crystal, method, remark, result
Zn0.5625Cd0.4375S/InP on GaAs(001), ML-HSE06 + SOC, this method failed a lab check, conduction band offset (InP relative to Zn0.5625Cd0.4375S) -0.07 eV
In0.4375Ga0.5625As0.6875Sb0.3125/Hg0.3125Zn0.6875Se on InP(001), ML-HSE06 + SOC, this method failed a lab check, conduction band offset (Hg0.3125Zn0.6875Se relative to In0.4375Ga0.5625As0.6875Sb0.3125) -0.12 eV
Ge/GaAs0.6875Sb0.3125 heterostructure on a (001) GaAs substrate, ML-HSE06 + SOC, this method failed a lab check, conduction band offset (GaAs0.6875Sb0.3125 relative to Ge) 0.05 eV
Al0.4375Ga0.5625As/In0.25Al0.5Ga0.25P on GaAs(110), ML-HSE06 + SOC, this method failed a lab check, conduction band offset (In0.25Al0.5Ga0.25P relative to Al0.4375Ga0.5625As) -0.23 eV
Al0.5625Ga0.4375As/InAs0.3125P0.6875 heterostructure on a (001) In0.875Ga0.125P substrate, ML-HSE06 + SOC, this method failed a lab check, conduction band offset (InAs0.3125P0.6875 relative to Al0.5625Ga0.4375As) -0.63 eV
AlAs0.75P0.25/InAs on GaAs(001), ML-HSE06 + SOC, this method failed a lab check, conduction band offset (InAs relative to AlAs0.75P0.25) -0.63 eV
Al0.8125Ga0.1875Sb/AlAs0.375Sb0.625 heterostructure on a (001) GaAs substrate, ML-HSE06 + SOC, this method failed a lab check, conduction band offset (AlAs0.375Sb0.625 relative to Al0.8125Ga0.1875Sb) 0.02 eV
GaAs/In0.375Al0.375Ga0.25P heterostructure on a (001) In0.4375Ga0.5625P substrate, ML-HSE06 + SOC, this method failed a lab check, conduction band offset (In0.375Al0.375Ga0.25P relative to GaAs) 0.13 eV
Al0.6875Ga0.3125As/In0.125Ga0.875P0.8125Sb0.1875 heterostructure on a (001) AlAs0.6875P0.3125 substrate, ML-HSE06 + SOC, this method failed a lab check, conduction band offset (In0.125Ga0.875P0.8125Sb0.1875 relative to Al0.6875Ga0.3125As) 0.13 eV
In0.25Ga0.75As/Zn0.375Cd0.125Mg0.5S on In0.875Al0.125As(001), ML-HSE06 + SOC, this method failed a lab check, conduction band offset (Zn0.375Cd0.125Mg0.5S relative to In0.25Ga0.75As) 0.81 eV
GaP0.375Sb0.625/GaAs0.5P0.5 heterostructure on a (110) InP substrate, ML-HSE06 + SOC, this method failed a lab check, conduction band offset (GaAs0.5P0.5 relative to GaP0.375Sb0.625) -0.43 eV
Si0.34375Ge0.65625/Si0.25Ge0.75 heterostructure on a (110) Si0.25Ge0.75 substrate, ML-HSE06 + SOC, this method failed a lab check, conduction band offset (Si0.25Ge0.75 relative to Si0.34375Ge0.65625) 0.04 eV
AlP/Al0.8125Ga0.1875As0.8125P0.1875 heterostructure on a (001) GaSb substrate, ML-HSE06 + SOC, this method failed a lab check, conduction band offset (Al0.8125Ga0.1875As0.8125P0.1875 relative to AlP) 0.23 eV
Al0.1875Ga0.8125As0.75P0.25/AlAs0.8125Sb0.1875 on GaAs(001), ML-HSE06 + SOC, this method failed a lab check, conduction band offset (AlAs0.8125Sb0.1875 relative to Al0.1875Ga0.8125As0.75P0.25) -0.23 eV
In0.9375Ga0.0625P/Al0.125Ga0.875As heterostructure on a (001) InP substrate, ML-HSE06 + SOC, this method failed a lab check, conduction band offset (Al0.125Ga0.875As relative to In0.9375Ga0.0625P) 0.00 eV
Ge/ZnSe0.4375Te0.5625 heterostructure on a (001) InP substrate, ML-HSE06 + SOC, this method failed a lab check, conduction band offset (ZnSe0.4375Te0.5625 relative to Ge) 0.71 eV